# A fitted model's guesses (not calculations)

1. SrPO3 in Pm-3m: ML-hybrid DFT (HSE06) mh 0.8 m0
2. Ag3TiF7 in R3m: ML-DFT (r2SCAN) G 16 GPa
3. a-Sb23As26Se51: ML-DFT (r2SCAN) (remark: a learned potential made the glass) DC dielectric constant 19
4. a-Si69C31 (mass density 2.301 g cm⁻³): ML-r²SCAN+rVV10 (remark: a learned potential made the glass) E 138 GPa